ML estimates for materials that may not exist (not calculations)

According to ML-r²SCAN, tetragonal Ac₃Ga₁₉Ir₆MgY₂ (110) (space group P4̄m2) has a WF of 3.78 eV.

At the ML-r²SCAN level, tetragonal AgH₃Th₂ (103) (space group P4/nmm) shows a WF of 3.16 eV.

At the ML-PBEsol level, cubic FeMo₃ (110) (space group Pm3̄n) shows a WF of 4.38 eV.

According to ML-r²SCAN, orthorhombic Ni₃Pd₅Se (010) (space group Amm2) has a WF of 4.79 eV.

According to ML-r²SCAN, orthorhombic Ni₂Sn₃Y₃ (112) (space group Cmcm) has a WF of 3.79 eV.

At the ML-r²SCAN level, tetragonal CuTaTe₃ (112) (space group I4₁/a) shows a WF of 4.92 eV.

According to ML-r²SCAN, the (11-20) surface of ThFe3Co2 (space group P6/mmm) has a WF of 3.70 eV.

According to ML-r²SCAN, the (10-1) surface of Rb2Ba3Nb2Re2O13 (space group P2/m) has a WF of 2.36 eV.

According to ML-r²SCAN, monoclinic C₂FeKO₃Pd₂Ta (101) (space group P2₁/m) has a WF of 3.77 eV.

According to ML-r²SCAN, monoclinic CoUZn₂ (110) (space group P2₁/m) has a WF of 3.81 eV.

At the ML-r2SCAN+rVV10 level, monoclinic AgSbTe (001) (space group C2/m) shows a WF of 4.73 eV.

According to ML-r²SCAN, rhombohedral Cs₁₆H₆HfS₂Te₂ (0001) (space group R32) has a WF of 1.96 eV.